Estimated by a model fitted to DFT

Crystal  Space group  System  Functional  Migration barrier [eV]
zinc-blende boron monoarsenide  -  vacancy-assisted diffusion of substitutional Mo on B sites, q=-1  ML-predicted r²SCAN  3.61
bixbyite yttrium(III) oxide  -  vacancy-assisted diffusion of substitutional As on O sites, q=-1  ML-predicted r²SCAN  2.89
rutile titania  -  Ba hopping between interstitial positions, q=+2  ML-HSE  1.8
3C-carborundum  -  vacancy-assisted diffusion of substitutional F on C sites, q=+1  ML-r²SCAN  4.24
β-gallia  -  Y hopping between interstitial positions, q=+3  ML-estimated HSE  1.05
ordered zinc-blende GaInAs2  -  He hopping between interstitial positions, q=+2  ML-predicted r²SCAN  0.71
Al2O3  R-3c  Br migration by the vacancy mechanism, corundum, on O's site, paired with a vacancy of O, charge +3  ML-r²SCAN  2.41
monoclinic zirconium oxide  -  Cr hopping between interstitial positions, q=+2  estimated r²SCAN  2.72